Machine-learning estimates for known or invented materials (not calculations)

When Mg4Pd3Cu in R-3m is calculated with ML-r²SCAN, the mean imaginary part of the interband dielectric function from 800 to 2500 nm is 11.2. When Al<sub>4</sub>ScCu<sub>3</sub>La<sub>2</sub> in P-4m2, No. 115 is calculated with ML-r²SCAN, the mean imaginary part of the interband dielectric function from 800 to 2500 nm is 35.3. We ran ML-r²SCAN on Sc6Nb3C8 in C2/c and found that its mean imaginary part of the interband dielectric function from 800 to 2500 nm is 18.3. When GaY<sub>6</sub>BaSiB<sub>2</sub> in Amm2, No. 38 is calculated with ML-r²SCAN, the mean imaginary part of the interband dielectric function from 800 to 2500 nm is 27.1. When Zn<sub>2</sub>Pd<sub>9</sub>Sc in P4/mmm, No. 123 is calculated with ML-r²SCAN, the mean imaginary part of the interband dielectric function from 800 to 2500 nm is 38.6. We ran ML-r²SCAN on Ni6CuAuB2 in P6/mmm and found that its mean imaginary part of the interband dielectric function from 800 to 2500 nm is 45.6. We ran ML-r²SCAN on Ni<sub>4</sub>Pt<sub>4</sub>Pd<sub>5</sub> in I4/m, No. 87 and found that its mean imaginary part of the interband dielectric function from 800 to 2500 nm is 66.1. We ran ML-r²SCAN on PdInMgLa<sub>7</sub> in Cm, No. 8 and found that its mean imaginary part of the interband dielectric function from 800 to 2500 nm is 53.7. We ran ML-r²SCAN on Pd<sub>2</sub>GdSi<sub>2</sub> in I4/mmm, No. 139 and found that its mean imaginary part of the interband dielectric function from 800 to 2500 nm is 29.5. When BiTl<sub>4</sub>AsP<sub>2</sub> in P-6m2, No. 187 is calculated with ML-r²SCAN, the mean imaginary part of the interband dielectric function from 800 to 2500 nm is 18.1. We ran ML-r²SCAN on ordered PtSn<sub>1.5</sub>Si<sub>0.5</sub> in Fmmm, No. 69 and found that its mean imaginary part of the interband dielectric function from 800 to 2500 nm is 41.4. We ran ML-r²SCAN on AuRh<sub>2</sub>Cu<sub>3</sub> in P2/m, No. 10 and found that its mean imaginary part of the interband dielectric function from 800 to 2500 nm is 57.3. We ran ML-r2SCAN+rVV10 on Ac<sub>2</sub>AsSe in P4/mmm, No. 123 and found that its mean imaginary part of the interband dielectric function from 800 to 2500 nm is 1.4. When Sn<sub>4</sub>Ni<sub>4</sub>LuY in Pm, No. 6 is calculated with ML-r²SCAN, the mean imaginary part of the interband dielectric function from 800 to 2500 nm is 25.1. When Nb<sub>4</sub>Al<sub>3</sub>SiPt<sub>4</sub> in P1, No. 1 is calculated with ML-r²SCAN, the mean imaginary part of the interband dielectric function from 800 to 2500 nm is 33.3. We ran ML-r2SCAN+rVV10 on SrCaSn2P2 in C2/m and found that its mean imaginary part of the interband dielectric function from 800 to 2500 nm is 7.2.